# A fitted model's guesses for materials that may not exist (not first-principles results)

ML-r2SCAN+rVV10 gives Ca3MgFe2 (C2) an unscreened Drude plasma frequency ħω_p of 2.07 eV. ML-r2SCAN gives Ca2BaSO6 (Fm-3m) a volume of 12.4 Å³/atom. ML-r2SCAN+rVV10 gives CuFe2GaTe4 (I-42m) (absolute temperature 300 K) a volumetric heat capacity at constant volume of 1.46 MJ/(m³ K). ML-r2SCAN gives MgRu2Si2 (I4/mmm) a phonon cutoff frequency of 467 cm-1. ML-r2SCAN+rVV10 gives Fm-3m KCl(100) on F-43m GaP(110) an interfacial dipole of -1.37 eV. ML-r2SCAN gives Y2CaCu3 (P-3m1) a 650 nm reflectance of 52.5 %. ML-r2SCAN+rVV10 gives amorphous Te0.65Se0.2Ge0.15 (remark: a learned potential made the glass) a bond length (mean) of 2.648 Å. ML-r2SCAN+rVV10 gives the Ni3B (010)/SrTe (100) interface an interfacial dipole of 1.49 eV. ML-r2SCAN gives HfTa4Sb (C2/m) a 450 nm reflectance of 49.5 %. ML-r2SCAN predicts that AgBS2 (P-4m2) has a maximum e31,f of a clamped film of 0.275 C m⁻². ML-r2SCAN+rVV10 shifted to the HSE06 gap gives Ag2BeSiTe4 (I-4) an α at 589 nm (direct transitions only) of 1.3 per μm. ML-r2SCAN predicts that CuAl2O3(OH) (Pna21) (at 300 K) has a lattice heat diffusivity of 2.86 mm²/s.